# ML estimates for possibly hypothetical materials (not first-principles results)

We ran ML-r²SCAN+rVV10 with HSE06 band edges on Sb(0001) on top of MgCO3(10−14) and found that its φ_Bn is 2.97 eV. When Rh(001) on Hf-ended SrHfO3(010) (orthorhombic perovskite structure) is calculated with ML-r²SCAN+rVV10 with HSE06 band edges, the φ_Bn is 2.93 eV. When Nb(110) on top of LiYF4(101) is calculated with ML-r²SCAN+rVV10 with HSE06 band edges, the φ_Bn is 3.39 eV. When Rh(001) on top of LaScO3(001) is calculated with ML-r²SCAN+rVV10 with HSE06 band edges, the φ_Bn is 2.72 eV. We ran ML-r²SCAN+rVV10 with HSE06 band edges on Pd(001) on top of Nb2O5(111) and found that its φ_Bn is 0.92 eV. When Ta(110) on top of SrF2(110) is calculated with ML-r²SCAN+rVV10 with HSE06 band edges, the φ_Bn is 2.50 eV. We ran ML-r²SCAN+rVV10 with HSE06 band edges on Ni(111) on top of TiO2-terminated SrTiO3(001) and found that its φ_Bn is 0.40 eV. We ran ML-r²SCAN+rVV10 with HSE06 band edges on Ir(001) on top of Sr2TiO4(001) and found that its φ_Bn is 0.70 eV. When Ir(001) on WO3(010) (monoclinic tungsten trioxide structure) is calculated with ML-r²SCAN+rVV10 with HSE06 band edges, the φ_Bn is 0.05 eV. When Ni(001) on top of CaTiO3(100) is calculated with ML-r²SCAN+rVV10 with HSE06 band edges, the φ_Bn is 0.25 eV. When CoAl(110) on ZnF2(100) (rutile structure) is calculated with ML-r²SCAN+rVV10 with HSE06 band edges, the φ_Bn is 1.42 eV. We ran ML-r²SCAN+rVV10 with HSE06 band edges on Zn(0001) on CaTiO3(100) (orthorhombic perovskite structure) and found that its φ_Bn is 0.19 eV. When Pt(111) on K-ended KMgF3(001) (cubic perovskite structure) is calculated with ML-r²SCAN+rVV10 with HSE06 band edges, the φ_Bn is 6.27 eV. When Cr(110) on top of La2SiO5(100) is calculated with ML-r²SCAN+rVV10 with HSE06 band edges, the φ_Bn is 2.02 eV. When Be(0001) on top of ZnO(10−10) is calculated with ML-r²SCAN+rVV10 with HSE06 band edges, the φ_Bn is -0.11 eV. We ran ML-r²SCAN+rVV10 with HSE06 band edges on W(110) on top of BaSO4(100) and found that its φ_Bn is 3.09 eV. When Ir(111) on top of LiYF4(101) is calculated with ML-r²SCAN+rVV10 with HSE06 band edges, the φ_Bn is 5.00 eV. We ran ML-r²SCAN+rVV10 with HSE06 band edges on Ba(110) on top of Pb-terminated PbTiO3(100) and found that its φ_Bn is 0.44 eV. When Pt(001) on top of MgCO3(10−14) is calculated with ML-r²SCAN+rVV10 with HSE06 band edges, the φ_Bn is 3.58 eV. When CoAl(110) on top of quartz-structured GeO2(0001) is calculated with ML-r²SCAN+rVV10 with HSE06 band edges, the φ_Bn is 0.66 eV. When Cu3Au(111) on BaSO4(001) (baryte structure) is calculated with ML-r²SCAN+rVV10 with HSE06 band edges, the φ_Bn is 4.31 eV. When Ir(111) on top of NaCl(001) is calculated with ML-r²SCAN+rVV10 with HSE06 band edges, the φ_Bn is 3.63 eV. We ran ML-r²SCAN+rVV10 with HSE06 band edges on Ni(001) on top of ZnTiO3(0001) and found that its φ_Bn is 1.80 eV. When Na(110) on top of KBr(110) is calculated with ML-r²SCAN+rVV10 with HSE06 band edges, the φ_Bn is 0.94 eV.